Estimates for ideal, clean interfaces

ML-predicted r2SCAN+rVV10 gives a film of Lu (0001) (P6_3/mmc) on SrF2 (111) (Fm-3m) (remark: this method failed a lab check: work of separation) a work of interfacial separation of 0.9 J/m².

ML-predicted r2SCAN+rVV10 predicts that a film of Ti3AlC2 (0001) (P6_3/mmc) on BaHBr (001) (P4/nmm) (remark: this method failed a lab check: work of separation) has a work of interfacial separation of 0.8 J/m².

ML-predicted r2SCAN+rVV10 gives a film of Nb3Au (110) (Pm-3n) on ZrSi (010) (Cmcm) a work of interfacial separation of 3.8 J/m².

ML-predicted r2SCAN+rVV10 predicts that a film of LaRh (010) (Cmcm) on Zr5Si3 (10-10) (P6_3/mcm) has a work of interfacial separation of 2.4 J/m².